Estimates for ideal, clean interfaces

P4_2/mnm MgF2(101) covered by I4/mmm Ca4As2O(101)
functional: ML-predicted r2SCAN+rVV10
work per unit area to separate the interface into two free surfaces: 0.95 J m⁻²

Cmcm FeAl6(001) on P63/m Ti3Se4(10-10)
functional: ML-predicted r2SCAN+rVV10
work per unit area to separate the interface into two free surfaces: 1.53 J m⁻²

Cmcm TiSi2(010) on I4/mmm TaNi2(112)
functional: ML-predicted r2SCAN+rVV10
work per unit area to separate the interface into two free surfaces: 4.76 J m⁻²

Cmcm ZrGe2(001) covered by Fddd TiSi2(111)
functional: ML-predicted r2SCAN+rVV10
work per unit area to separate the interface into two free surfaces: 1.85 J m⁻²

Fm-3m Rh(111) covered by Pm-3m LuPd(111)
functional: ML-predicted r2SCAN+rVV10
work per unit area to separate the interface into two free surfaces: 3.92 J m⁻²

Pt3Sn(111)/Ti-terminated Ti2GaC(0001)
functional: ML-predicted r2SCAN+rVV10
remark: this method has passed no lab check, and failed one on pairs that react
reversible work per unit area to separate the interface into two free surfaces: 4.96 J m⁻²

Cmc21 K2Se3(010) on P-1 HfZrO4(001) [baddeleyite (001)]
functional: ML-predicted r2SCAN+rVV10
work per unit area to separate the interface into two free surfaces: 0.67 J m⁻²

Cmcm HfTe5(010) covered by P6_3/mcm Hf5Al3N(0001)
functional: ML-predicted r2SCAN+rVV10
work per unit area to separate the interface into two free surfaces: 1.65 J m⁻²

Pnma GdGaO3(100) covered by F-43m TiPtSn(110)
functional: ML-predicted r2SCAN+rVV10
work per unit area to separate the interface into two free surfaces: 1.8 J m⁻²

I4/mmm Sr2TiO4(001) covered by P6_3/mmc TiSe(10-10)
functional: ML-predicted r2SCAN+rVV10
remark: this method failed a lab check: work of separation
work per unit area to separate the interface into two free surfaces: 0.31 J m⁻²

Fm-3m LaN(100) covered by Pm-3m AuZn(100)
functional: ML-predicted r2SCAN+rVV10
remark: this method failed a lab check: work of separation
work per unit area to separate the interface into two free surfaces: 1.69 J m⁻²

Pb(111)/Hf-terminated SrHfO3(101)
functional: ML-predicted r2SCAN+rVV10
remark: this method failed a lab check: a work of adhesion's change between two substrates
reversible work per unit area to separate the interface into two free surfaces: 0.62 J m⁻²

I4/mmm Th2N2Te(101) covered by Pnma Fe3C(110)
functional: ML-predicted r2SCAN+rVV10
remark: this method failed a lab check: work of separation
work per unit area to separate the interface into two free surfaces: 1.42 J m⁻²

P-42_1c Pd4S(100) covered by R-3m LiPb(11-20)
functional: ML-predicted r2SCAN+rVV10
work per unit area to separate the interface into two free surfaces: 2.41 J m⁻²

R-3m RbNdO2(0001) covered by Cmcm ZrSi2(010)
functional: ML-predicted r2SCAN+rVV10
remark: this method failed a lab check: work of separation
work per unit area to separate the interface into two free surfaces: 0.58 J m⁻²

Pnma ThSe2(101) covered by Pm-3m TmAu(111)
functional: ML-predicted r2SCAN+rVV10
remark: this method failed a lab check: work of separation
work per unit area to separate the interface into two free surfaces: 1.68 J m⁻²

Pm-3m NdZn(100) covered by Fm-3m ScS(100)
functional: ML-predicted r2SCAN+rVV10
work per unit area to separate the interface into two free surfaces: 1.7 J m⁻²

Pm-3m ZrRh3(111) covered by Pm-3m Pd3Sn(100)
functional: ML-predicted r2SCAN+rVV10
work per unit area to separate the interface into two free surfaces: 3.84 J m⁻²

P63/mmc Tc(0001) on I-42d CaGeN2(110)
functional: ML-predicted r2SCAN+rVV10
remark: this method failed a lab check: work of separation
work per unit area to separate the interface into two free surfaces: 2.28 J m⁻²

Fm-3m LiH(100) covered by Pnnm NiSb2(101)
functional: ML-predicted r2SCAN+rVV10
remark: this method failed a lab check: work of separation
work per unit area to separate the interface into two free surfaces: 0.43 J m⁻²

P-3m1 MgI2(0001) covered by Fm-3m Rb2O(111)
functional: ML-predicted r2SCAN+rVV10
work per unit area to separate the interface into two free surfaces: 0.22 J m⁻²

P6/mmm YGa2(0001) on R-3m RbDyO2(10-14)
functional: ML-predicted r2SCAN+rVV10
remark: this method failed a lab check: work of separation
work per unit area to separate the interface into two free surfaces: 1.5 J m⁻²

Fm-3m K2Se(111) covered by Fm-3m RbF(100)
functional: ML-predicted r2SCAN+rVV10
work per unit area to separate the interface into two free surfaces: 0.22 J m⁻²

Pnma Li3PO4(110) covered by P6_3/mmc Ti(0001)
functional: ML-predicted r2SCAN+rVV10
remark: this method failed a lab check: work of separation
work per unit area to separate the interface into two free surfaces: 1.1 J m⁻²

Li(110)/NiSi(111)
functional: ML-predicted r2SCAN+rVV10
remark: this method has passed no lab check, and failed one on pairs that react
reversible work per unit area to separate the interface into two free surfaces: 2.21 J m⁻²

La(001)/Sr-terminated SrSnO3(010)
functional: ML-predicted r2SCAN+rVV10
remark: this method failed a lab check: a work of adhesion's change between two substrates
reversible work per unit area to separate the interface into two free surfaces: 1.27 J m⁻²

Fm-3m K2SiF6(111) covered by P6_3/mmc Ho(0001)
functional: ML-predicted r2SCAN+rVV10
remark: this method failed a lab check: work of separation
work per unit area to separate the interface into two free surfaces: 0.42 J m⁻²

P4/nmm LaOF(100) covered by Pm-3m VTc(100)
functional: ML-predicted r2SCAN+rVV10
remark: this method failed a lab check: work of separation
work per unit area to separate the interface into two free surfaces: 1.66 J m⁻²

Cmc2_1 MoP2(010) covered by Pm-3n Mo3Ge(100)
functional: ML-predicted r2SCAN+rVV10
work per unit area to separate the interface into two free surfaces: 3.06 J m⁻²

I4/mcm TiSb2(112) covered by P-3m1 Ta2C(0001)
functional: ML-predicted r2SCAN+rVV10
work per unit area to separate the interface into two free surfaces: 3.67 J m⁻²

I4/mmm Ba2ZnN2(101) covered by P6_3mc CdSe(10-10)
functional: ML-predicted r2SCAN+rVV10
work per unit area to separate the interface into two free surfaces: 1.15 J m⁻²

I4/mmm TiGa3(001) on Fm-3m RbI(100)
functional: ML-predicted r2SCAN+rVV10
remark: this method failed a lab check: work of separation
work per unit area to separate the interface into two free surfaces: 0.48 J m⁻²